# ML estimates for known or invented materials (not simulated directly)

We ran ML-hybrid DFT (HSE06) on BaZnO<sub>2</sub> (space group P3<sub>1</sub>21) (remark: without LO-TO splitting) and found that its highest optical phonon frequency at Γ is 643 cm-1. When CuFePO<sub>4</sub> (space group Pnma) is calculated with ML-r2SCAN+U (remark: without LO-TO splitting), the highest optical phonon frequency at Γ is 1085 cm-1. When Cs<sub>8</sub>Na<sub>8</sub>HfSb<sub>7</sub> (space group P-1) is calculated with ML-r2SCAN+rVV10 (remark: without LO-TO splitting), the highest optical phonon frequency at Γ is 219 cm-1. When SrNi<sub>4</sub>O<sub>5</sub> (space group P4/n) is calculated with ML-HSEsol (remark: without LO-TO splitting), the highest optical phonon frequency at Γ is 678 cm-1. We ran ML-DFT (r2SCAN) on HfNbCAs (space group P-3m1) (remark: without LO-TO splitting) and found that its highest optical phonon frequency at Γ is 589 cm-1. We ran ML-DFT (r2SCAN) on Ba<sub>6</sub>Sr<sub>2</sub>Bi<sub>2</sub>Te<sub>3</sub>P<sub>2</sub>O<sub>14</sub> (space group P-1) (remark: without LO-TO splitting) and found that its highest optical phonon frequency at Γ is 982 cm-1. We ran ML-DFT (r2SCAN) on ScZr<sub>3</sub>Sb<sub>2</sub> (space group I4mm) (remark: without LO-TO splitting) and found that its highest optical phonon frequency at Γ is 243 cm-1. We ran ML-DFT (r2SCAN) on Y<sub>2</sub>Ni<sub>16</sub>Al (space group R3m) (remark: without LO-TO splitting) and found that its highest optical phonon frequency at Γ is 378 cm-1. When Nb<sub>2</sub>PSe<sub>2</sub> (space group P2/m) is calculated with ML-DFT (r2SCAN) (remark: without LO-TO splitting), the highest optical phonon frequency at Γ is 389 cm-1. We ran ML-DFT (r2SCAN) on Al2GeSiTe2 (space group P-3m1) (remark: without LO-TO splitting) and found that its highest optical phonon frequency at Γ is 464 cm-1. We ran ML-DFT (r2SCAN) on RbHoSi2O6 (space group R3) (remark: without LO-TO splitting) and found that its highest optical phonon frequency at Γ is 1031 cm-1. When Gd<sub>2</sub>Zn<sub>4</sub>Ni<sub>2</sub>Sb<sub>2</sub>O<sub>13</sub> (space group P-1) is calculated with ML-DFT (r2SCAN) (remark: without LO-TO splitting), the highest optical phonon frequency at Γ is 678 cm-1. We ran ML-DFT (r2SCAN) on Pb<sub>5</sub>ZrV<sub>4</sub>O<sub>15</sub> (space group Cmm2) (remark: without LO-TO splitting) and found that its highest optical phonon frequency at Γ is 858 cm-1. We ran ML-DFT (r2SCAN) on W<sub>3</sub>O<sub>5</sub> (space group P-1) (remark: without LO-TO splitting) and found that its highest optical phonon frequency at Γ is 748 cm-1. When Zn26SnTe27 (space group Cm) is calculated with ML-r2SCAN+rVV10 (remark: without LO-TO splitting), the highest optical phonon frequency at Γ is 200 cm-1. When Sr<sub>4</sub>GeP (space group P6<sub>3</sub>/mmc) is calculated with ML-DFT (r2SCAN) (remark: without LO-TO splitting), the highest optical phonon frequency at Γ is 216 cm-1. When C<sub>17</sub>H<sub>15</sub>BrO<sub>2</sub> (space group P2<sub>1</sub>) is calculated with ML-DFT (r2SCAN) (remark: without LO-TO splitting), the highest optical phonon frequency at Γ is 3150 cm-1. We ran ML-DFT (r2SCAN) on ScHf(CN<sub>2</sub>)<sub>2</sub>N (space group P3c1) (remark: without LO-TO splitting) and found that its highest optical phonon frequency at Γ is 2169 cm-1. We ran ML-r2SCANh on MgAl<sub>6</sub>P<sub>4</sub>Te<sub>4</sub> (space group F-43m) (remark: without LO-TO splitting) and found that its highest optical phonon frequency at Γ is 446 cm-1. We ran ML-DFT (r2SCAN) on Pr<sub>2</sub>O<sub>2</sub>(CN<sub>2</sub>) (space group P-3m1) (remark: without LO-TO splitting) and found that its highest optical phonon frequency at Γ is 2134 cm-1. When Ca<sub>5</sub>Zr<sub>3</sub>F<sub>22</sub> (space group P2<sub>1</sub>2<sub>1</sub>2) is calculated with ML-DFT (r2SCAN) (remark: without LO-TO splitting), the highest optical phonon frequency at Γ is 584 cm-1. When Ac<sub>3</sub>RhO<sub>6</sub> (space group Aem2) is calculated with ML-DFT (r2SCAN) (remark: without LO-TO splitting), the highest optical phonon frequency at Γ is 601 cm-1. When La<sub>3</sub>AcCu<sub>2</sub>O<sub>8</sub> (space group Pm) is calculated with ML-r2SCAN+U (remark: without LO-TO splitting), the highest optical phonon frequency at Γ is 608 cm-1. We ran ML-DFT (r2SCAN) on RaTaSbO<sub>6</sub> (space group P-31c) (remark: without LO-TO splitting) and found that its highest optical phonon frequency at Γ is 718 cm-1.